These calculated values have been blurred a little, so none is exact.

In this work, the upper bound for the barrier height of long-range 3-D migration for Mn_i diffusion in rhombohedral TaLiO3 (3+ charge state, unpaired electrons: 4) at the approximate r2SCAN level is about 2.94 eV.
Applied to diffusion of Be-site Ti via Be vacancies in wurtzite BeO (neutral charge state), approximate r2SCAN gives the upper bound for the barrier height of long-range 3-D migration as 2.5 eV.
In approximate r2SCAN, the upper bound for the barrier height of long-range 3-D migration associated with Fe migration by the interstitial mechanism in InGaZnO4 (P2/m, ordered crystalline, charge +2, unpaired electrons: 4) is about 3.2 eV.
In approximate r2SCAN, the upper limit of the migration energy within the (1 0 0) plane associated with Mn_i diffusion in orthorhombic Si2N2O (neutral charge state, unpaired electrons: 3) (remark: In HSE06 the form with 5 unpaired electrons is 0.12 eV lower, and its own barrier is 0.47 eV) is about 2.41 eV.
Checked the approximate r2SCAN upper bound for the barrier height of long-range 3-D migration for diffusion of Al-site Be via Al vacancies in corundum Al2O3 (4- charge state) (remark: The guest and the vacancy have formal charges of one sign, so they may repel, and be kept together only by the definition) and got 2.46 eV.
Within the approximate r2SCAN approximation, the upper bound for the barrier height of long-range 3-D migration for Zr_i diffusion in θ-Al2O3 (4+ charge state) (remark: r2SCAN's barrier changed by +0.51 eV from the smaller supercell to the larger, so it may not be converged in the cell's size; In r2SCAN a form with the displaced host atom further from the guest, or the host further rearranged, lies up to 0.3 eV below the lowest compact form) takes the value 2.90 eV.
As for diffusion of Hf-site Sr via Hf vacancies in polar orthorhombic HfO2 (6- charge state), the upper bound for the barrier height of long-range 3-D migration with approximate r2SCAN comes out at about 4.01 eV.
The approximate r2SCAN prediction for the upper bound for the barrier height of long-range 3-D migration of Fe migration by the vacancy mechanism in AlN (P63mc, wurtzite, on Al's site, paired with a vacancy of Al, charge -3, unpaired electrons: 5) is about 2.7 eV.
In the case of Co migration by the interstitial mechanism in InGaZnO4 (P2/m, ordered crystalline, charge +2, unpaired electrons: 3), the upper limit of the migration energy within the (0 0 1) plane from approximate r2SCAN is about 0.98 eV.
With approximate r2SCAN, the upper bound for the barrier height of long-range 3-D migration for N_i diffusion in zircon-type HfSiO4 (3- charge state) is 1.28 eV.
Approximate r2SCAN upper bound for the barrier height of long-range 3-D migration for diffusion of Ti-site Ru via Ti vacancies in C54 TiSi2: about 4.6 eV.
The approximate r2SCAN value of the upper bound for the barrier height of long-range 3-D migration for diffusion of Hf-site Nb via Hf vacancies in polar orthorhombic HfO2 (3- charge state) (remark: The r2SCAN search in the smaller supercell gave a path whose top lies 0.3 eV above this path's highest saddle in that same cell) is about 4.68 eV.
The approximate r2SCAN functional places the upper bound for the barrier height of long-range 3-D migration for diffusion of Ni-site Ga via Ni vacancies in orthorhombic NiSi at 2.32 eV.
We report the approximate r2SCAN upper bound for the barrier height of long-range 3-D migration for diffusion of C-site B via C vacancies in 4H-SiC (1+ charge state) as 6.11 eV.
Approximate r2SCAN | Ag_i diffusion in wurtzite AlN (1+ charge state) | upper bound for the barrier height of long-range 3-D migration | about 2.08 eV
